Surrogate-model predictions

formula & functional & remark & work of separation W$_{sep}$ [J/m²] \\
\hline
cubic ZrC(100) with a tetragonal Hf$_{2}$Si(001) overlayer & ML-predicted r2SCAN+rVV10 & - & 3.6 \\
trigonal HfSe$_{2}$(0001) with a bcc W(111) overlayer & ML-predicted r2SCAN+rVV10 & this method failed a lab check: work of separation & 1.5 \\